Provenance: each value below was estimated by a machine-learned model emulating the named method, and none was calculated or measured. Some random noise has been added.

For the relaxed separation work of Os(0001) on ZnO(10-10) with N at a dose of 9.9e14 cm^-2 between them (remark: this method failed a lab check: a work of adhesion's change between two substrates), estimated r²SCAN+rVV10 yields 1.07 J/m^2.
What does estimated r²SCAN+rVV10 give for the work of separation after relaxation of In(101) bonded to NbSi2(0001) with a sheet density of 1.1e15 B atoms per cm² in between (remark: this method has passed no lab check, and failed one on pairs that react)? 1.24 J/m^2.
Turning to the Pd(111)/MgAl2O4(001) junction incorporating an amount of F equivalent to 1/3 ML (remark: not checked against measurements), the estimated DFT (r2SCAN) interfacial work of separation amounts to about 0.8 J/m^2.
The estimated r²SCAN+rVV10 value of the relaxed separation work (lower of the values for leaving the impurity on the film or on the substrate) for the K(110)/Hf-terminated HfB2(0001) interface with F at 10.9 atoms per nm² (remark: this method has passed no lab check, and failed one on pairs that react) is 0.6 J/m^2.
For Co(0001) on PtCoO2(01-12) with N at 0.38 monolayer coverage between them (remark: not checked against measurements), the relaxed separation energy per unit area expected from estimated DFT (r2SCAN) is 1.6 J/m^2.
Going by estimated r²SCAN+rVV10, the work of separation for the interface between Co(0001) and Al-terminated Ti2AlN(0001) containing B at a dose of 2.9e14 cm^-2 (remark: this method has passed no lab check, and failed one on pairs that react) should be 3.8 J/m^2.
For reference, the estimated r²SCAN+rVV10 relaxed adhesion energy (work per area to split the interface, minimized over which surface keeps the impurity) for Ta2C(01-12) coated with Bi(0001), with 5.9 atoms of H per square nanometre at the boundary (remark: this method has passed no lab check, and failed one on pairs that react) is 0.84 J/m^2.
The estimated DFT (r2SCAN) result for the separation energy per unit area (after relaxation, impurity kept on the side that minimizes the energy) of Ag(111) on W2C(101) with 3/4 ML of N where the two meet (remark: not checked against measurements) is 0.74 J/m^2.
The estimated DFT (r2SCAN) result for the impurity-modified work of separation of Pt(001) bonded to RuO2(110) with Mn at 9.2 atoms per nm² in between (remark: not checked against measurements) is about 3.2 J/m^2.
When the interface between Ni(001) and O-terminated PtCoO2(0001) containing 8.3e14 Mg atoms per square centimetre (remark: this method has passed no lab check, and failed one on pairs that react) is treated with estimated r²SCAN+rVV10, the relaxed film-substrate work of separation is 4.35 J/m^2.
Estimated DFT (r2SCAN) | an overlayer of Re(0001) on MgO(110) with a sheet density of 2.3e14 S atoms per cm² at the buried interface (remark: not checked against measurements) | relaxed work of separation | 0.64 J/m^2
Density functional theory with estimated r²SCAN+rVV10 puts the work of separation after relaxation for Be(0001) bonded to B-terminated NbB2(0001) with F impurities at 5.2e14 cm⁻² in between (remark: this method has passed no lab check, and failed one on pairs that react) at about 2.2 J/m^2.
